Estimates from a network trained on simulations for known or invented materials:

ML-DFT-r2SCAN run on monoclinic Sc15Os5C19 (scandium osmium carbide) (space group P2/m), (101)-oriented surface finished: workfunction = 3.44 eV
ML-DFT-HSE06 run on orthorhombic C15H14O4S (space group P212121) finished: estimated energy band gap = 4.25 eV